Learned estimates of DFT results for real and hypothetical materials (not simulated directly)

In2AuAl (Cmcm) | ML-r²SCAN | permittivity at 633 nm (ε1): -22.7
Ta3Hf4 (P6/mmm) | ML-r²SCAN | permittivity at 633 nm (ε1): -0.9
SrLaCuSi3 (Fmmm) | ML-r²SCAN | permittivity at 633 nm (ε1): 8.6
PbPt12Sn2Se (Cm) | ML-r²SCAN | permittivity at 633 nm (ε1): 3.2
Au6BaS2 (P4/mmm) | ML-r²SCAN | permittivity at 633 nm (ε1): 5.4
Pd7Hg4Sr3 (C2/m) | ML-r²SCAN | permittivity at 633 nm (ε1): -3.6
Ag2Cu (I4/mmm) | ML-r²SCAN | permittivity at 633 nm (ε1): -14.6
Sr2MgZnN (P4/mmm) | ML-r²SCAN | permittivity at 633 nm (ε1): 1.5